Estimated by a model fitted to DFT

wurtzite ZnO [P63mc], Ag on Zn's site next to La on Zn's site by surrogate HSE06 -> binding energy (positive if they attract) (Fermi level at the valence band's top) -0.11 eV
zinc-blende ZnS, complex of C substituting for Zn and Ag on the Zn sublattice at nearest-neighbour separation by ML-estimated HSE06 -> defect-pair binding energy for Ag_Zn(-1) + C_Zn(-2) → Ag_Zn–C_Zn(-3) -0.39 eV
monoclinic HfO2, Ag_Hf-Li_i complex by surrogate HSE06 -> binding energy (positive if they attract) (Fermi level at the conduction band's bottom) 1.07 eV
molybdenite (MoS2) [P63/mmc], B replacing a Mo atom paired with an extra, interstitial Fe atom by estimated HSE06 -> binding energy (positive if they attract) (B_Mo(-1) + Fe_i(+2) → B_Mo–Fe_i(+1)) 1.82 eV